Crystal  Functional  Remark  Result
Sn<sub>0.0625</sub>Ge<sub>0.9375</sub>–Ge<sub>0.46875</sub>Si<sub>0.53125</sub> heterointerface (substrate: GaAs(001))  ML-HSE06 + SOC  this method failed a lab check  electron barrier from Ge<sub>0.9375</sub>Sn<sub>0.0625</sub> into Si<sub>0.53125</sub>Ge<sub>0.46875</sub> -0.25 eV
AlSb<sub>0.25</sub>As<sub>0.75</sub>–Ga<sub>0.4375</sub>In<sub>0.5625</sub>As heterointerface (substrate: GaSb(001))  ML-HSE06 + SOC  this method failed a lab check  electron barrier from AlAs<sub>0.75</sub>Sb<sub>0.25</sub> into In<sub>0.5625</sub>Ga<sub>0.4375</sub>As -0.79 eV